Ca₂AlSiN in P2₁/m, no. 11, at T = 300 K | ML-DFT (r2SCAN) | phononic thermal diffusivity: 2.8 mm²/s
YSc₂GaB₂S₈ in Cc, no. 9, at T = 300 K | ML-DFT (r2SCAN) | phononic thermal diffusivity: 0.6 mm²/s
CdP in R3m, no. 160, at T = 300 K | ML-r²SCAN+rVV10 | phononic thermal diffusivity: 1.7 mm²/s
MnTi2O6 in P-31m, at 300 K | ML-r²SCAN+rVV10 | phononic thermal diffusivity: 3.2 mm²/s
Na2O2 in P-6m2, at 300 K | ML-DFT (r2SCAN) | phononic thermal diffusivity: 1.9 mm²/s
TlZn₂AsTe₄ in I4̄2m, no. 121, at T = 300 K | ML-r²SCAN+rVV10 | phononic thermal diffusivity: 0.5 mm²/s
Mg(IO₃)₂ in P2₁, no. 4, at T = 300 K | ML-DFT (r2SCAN) | phononic thermal diffusivity: 1.2 mm²/s
Zn₃BeO₄ in P4̄3m, no. 215, at T = 300 K | ML-DFT (r2SCAN) | phononic thermal diffusivity: 9 mm²/s
K4HgBi2 in R-3m, at 300 K | ML-r²SCAN+rVV10 | phononic thermal diffusivity: 0.8 mm²/s
Ca₅Fe₃Co₂As₅O₂₅ in I4̄m2, no. 119, at T = 300 K | ML-r²SCAN+U | phononic thermal diffusivity: 0.8 mm²/s
NbGaO4 in I41/amd, at 300 K | ML-DFT (r2SCAN) | phononic thermal diffusivity: 3.1 mm²/s
AcVO₄ in Pbcn, no. 60, at T = 300 K | ML-DFT (r2SCAN) | phononic thermal diffusivity: 1.1 mm²/s
MnAl₂SeS₃ in P1, no. 1, at T = 300 K | ML-DFT (r2SCAN) | phononic thermal diffusivity: 6 mm²/s
Sr2B2Te5 in P-3m1, at 300 K | ML-r²SCAN+rVV10 | phononic thermal diffusivity: 1.2 mm²/s
MoO(SeO₄) in P1̄, no. 2, at T = 300 K | ML-r²SCAN+U | phononic thermal diffusivity: 1.3 mm²/s
Ba₃MgF₈ in I4/mmm, no. 139, at T = 300 K | ML-DFT (r2SCAN) | phononic thermal diffusivity: 0.8 mm²/s
MgCoGaO₄ in P4₁22, no. 91, at T = 300 K | ML-r²SCAN+U | phononic thermal diffusivity: 14 mm²/s
Pr₃SNSe₂ in C2/m, no. 12, at T = 300 K | ML-DFT (r2SCAN) | phononic thermal diffusivity: 1.9 mm²/s
Li2HgGeO4 in Pmn21, at 300 K | ML-DFT (r2SCAN) | phononic thermal diffusivity: 1.2 mm²/s
Ac₅RhO₉ in Pnma, no. 62, at T = 300 K | ML-DFT (r2SCAN) | phononic thermal diffusivity: 1.2 mm²/s
AgSmSe₂ in R3̄m, no. 166, at T = 300 K | ML-r²SCAN+rVV10 | phononic thermal diffusivity: 0.6 mm²/s
RaAl₁₂O₁₉ in P6₃mc, no. 186, at T = 300 K | ML-DFT (r2SCAN) | phononic thermal diffusivity: 2.9 mm²/s
AlGeAsSe in P3m1, at 300 K | ML-r²SCAN+rVV10 | phononic thermal diffusivity: 15 mm²/s
LaSeS in P1̄, no. 2, at T = 300 K | ML-DFT (r2SCAN) | phononic thermal diffusivity: 1.5 mm²/s
ScCrO4 in P21/c, at 300 K | ML-r²SCAN+U | phononic thermal diffusivity: 1.6 mm²/s
CuSr₅O₆ in C2/m, no. 12, at T = 300 K | ML-DFT (r2SCAN) | phononic thermal diffusivity: 1.1 mm²/s
La₄Hf₃Ti₃Zn₃O₂₁ in C2/m, no. 12, at T = 300 K | ML-DFT (r2SCAN) | phononic thermal diffusivity: 1.2 mm²/s
Bi2Au2Cl3F9 in P1, at 300 K | ML-r²SCAN+U | phononic thermal diffusivity: 0.37 mm²/s
CoSO₃ in Pnma, no. 62, at T = 300 K | ML-r²SCAN+U | phononic thermal diffusivity: 1.6 mm²/s
Na₄Ga₃Si₃O₁₂(BH₄) in P4̄3n, no. 218, at T = 300 K | ML-DFT (r2SCAN) | phononic thermal diffusivity: 1.6 mm²/s
GeO in P2₁/m, no. 11, at T = 300 K | ML-r²SCAN+rVV10 | phononic thermal diffusivity: 4 mm²/s
RbMnPF₃ in Pbam, no. 55, at T = 300 K | ML-r²SCAN+U | phononic thermal diffusivity: 0.6 mm²/s